Surrogate-model predictions

{"compound": "rhombohedral KYS2 (0001) deposited on orthorhombic Cs2Se3 (110)", "method": "estimated r2SCAN+rVV10", "work of separation [J/m²]": 0.45}
{"compound": "hexagonal Pt2Ge (11-21) deposited on cubic VH2 (111)", "method": "estimated r2SCAN+rVV10", "work of separation [J/m²]": 2.31}
{"compound": "hexagonal ZrB2 (0001) deposited on tetragonal Nb3B2 (100)", "method": "estimated r2SCAN+rVV10", "work of separation [J/m²]": 5.35}
{"compound": "Pb (001)/TiAl-terminated Ti3AlC (001) interface", "method": "estimated r2SCAN+rVV10", "remark": "this method has passed no lab check, and failed one on pairs that react", "work of separation [J/m²]": 1.6}
{"compound": "face-centered cubic Pb (111) deposited on hexagonal Nb3Se4 (11-20)", "method": "estimated r2SCAN+rVV10", "work of separation [J/m²]": 0.68}
{"compound": "Cu(001) on B-ended ReB2(0001) (rhenium diboride structure)", "method": "estimated r2SCAN+rVV10", "remark": "this method has passed no lab check, and failed one on pairs that react", "work of separation [J/m²]": 2.94}
{"compound": "rhombohedral HgIn (01-12) deposited on hexagonal ZrB2 (10-11)", "method": "estimated r2SCAN+rVV10", "work of separation [J/m²]": 1.82}
{"compound": "tetragonal WB (112) deposited on tetragonal Ca4As2O (001)", "method": "estimated r2SCAN+rVV10", "remark": "this method failed a lab check: work of separation", "work of separation [J/m²]": 1.63}
{"compound": "hexagonal TiB2 (10-12) deposited on FeSi-type PdGa (100)", "method": "estimated r2SCAN+rVV10", "work of separation [J/m²]": 2.89}
{"compound": "cubic ZnFe2O4 (100) deposited on cubic SnF3 (100)", "method": "estimated r2SCAN+rVV10", "work of separation [J/m²]": 1.54}
{"compound": "Sc (0001)/B-terminated MgB2 (10−14) interface", "method": "estimated r2SCAN+rVV10", "remark": "this method has passed no lab check, and failed one on pairs that react", "work of separation [J/m²]": 2.92}
{"compound": "orthorhombic ZrSi (010) deposited on cubic TlBr (100)", "method": "estimated r2SCAN+rVV10", "remark": "this method failed a lab check: work of separation", "work of separation [J/m²]": 0.43}
{"compound": "hexagonal La (0001) deposited on cubic Mo3Ge (100)", "method": "estimated r2SCAN+rVV10", "work of separation [J/m²]": 3.17}
{"compound": "monoclinic Ni3Sn4 (001) deposited on face-centered cubic Pd (110)", "method": "estimated r2SCAN+rVV10", "work of separation [J/m²]": 3.6}
{"compound": "tetragonal HfSiS (001) deposited on wurtzite CuI (10-10)", "method": "estimated r2SCAN+rVV10", "remark": "this method failed a lab check: work of separation", "work of separation [J/m²]": 0.37}
{"compound": "hexagonal MnBi (10-10) deposited on monoclinic As2S3 (010)", "method": "estimated r2SCAN+rVV10", "remark": "this method failed a lab check: work of separation", "work of separation [J/m²]": 0.83}
{"compound": "monoclinic NbAs2 (001) deposited on tetragonal NbTe4 (111)", "method": "estimated r2SCAN+rVV10", "work of separation [J/m²]": 1.97}
{"compound": "monoclinic Nb2Se (001) deposited on B1 CdO (100)", "method": "estimated r2SCAN+rVV10", "remark": "this method failed a lab check: work of separation", "work of separation [J/m²]": 1.58}
{"compound": "cubic YMg (100) deposited on cubic ScPd3 (110)", "method": "estimated r2SCAN+rVV10", "work of separation [J/m²]": 4.13}
{"compound": "Ba (110)/AlF3 (11−20) interface", "method": "estimated r2SCAN+rVV10", "remark": "this method failed a lab check: a work of adhesion's change between two substrates", "work of separation [J/m²]": 0.61}
{"compound": "cubic CsAu (110) deposited on rhombohedral TlBiS2 (10-14)", "method": "estimated r2SCAN+rVV10", "work of separation [J/m²]": 0.51}
{"compound": "tetragonal Ti2N (110) deposited on trigonal La2O3 (01-11)", "method": "estimated r2SCAN+rVV10", "remark": "this method failed a lab check: work of separation", "work of separation [J/m²]": 2.01}
{"compound": "body-centered cubic Li (100) deposited on orthorhombic ScAlN2 (010) [wurtzite (10-10)]", "method": "estimated r2SCAN+rVV10", "remark": "this method failed a lab check: work of separation", "work of separation [J/m²]": 1.59}
{"compound": "tetragonal AgGaS2 (101) deposited on orthorhombic InGaN2 (100) [wurtzite (11-20)]", "method": "estimated r2SCAN+rVV10", "work of separation [J/m²]": 1.17}